Surrogate-model predictions

| formula | functional | remark | work of separation [J/m²] |
|---|---|---|---|
| CuTe (001)/Ag₃Sn (001) junction | ML-r²SCAN+rVV10 | - | 0.5 |
| P-4m2 AlInP2(100) [zincblende (110)] on P21/c Ca3WO6(010) | ML-r²SCAN+rVV10 | - | 1.9 |
| NbGa₃ (101)/rhombohedral Al₂O₃ (011̄2) junction | ML-r²SCAN+rVV10 | this method failed a lab check: work of separation | 1 |
| P63/mmc Ru(0001) on Fm-3m La(110) | ML-r²SCAN+rVV10 | - | 3.3 |